# Machine-learning estimates for real and hypothetical materials (not calculations)

We ran ML-r2SCAN meta-GGA on non-crystalline In0.83Ba0.09Sn0.05Ta0.03O1.51 (remark: a learned potential made the glass) and found that its total dielectric constant (electronic + ionic) is 16.1.

We ran ML-r2SCAN meta-GGA on non-crystalline Ta0.52B0.48O2.02 (remark: a learned potential made the glass) and found that its total dielectric constant (electronic + ionic) is 11.1.

When non-crystalline Zr0.6W0.21Hf0.19O2.21 is calculated with ML-r2SCAN meta-GGA (remark: a learned potential made the glass), the total dielectric constant (electronic + ionic) is 19.3.

We ran ML-r2SCAN meta-GGA on amorphous Ga68Nb20Ge12 oxide (remark: a learned potential made the glass) and found that its total dielectric constant (electronic + ionic) is 12.3.

When non-crystalline C49Cu24H27 (mass density 1.558 g cm⁻³) is calculated with ML-r2SCAN meta-GGA (remark: a learned potential made the glass), the total dielectric constant (electronic + ionic) is 8.0.

When amorphous Al61Si39 oxynitride with 59% N is calculated with ML-r2SCAN meta-GGA (remark: a learned potential made the glass), the total dielectric constant (electronic + ionic) is 9.0.

When non-crystalline B0.83Y0.17O1.5 is calculated with ML-r2SCAN meta-GGA (remark: a learned potential made the glass), the total dielectric constant (electronic + ionic) is 6.28.

When non-crystalline Hf0.91Ge0.09OxNy (N/(N+O) = 0.14) is calculated with ML-r2SCAN meta-GGA (remark: a learned potential made the glass), the total dielectric constant (electronic + ionic) is 19.7.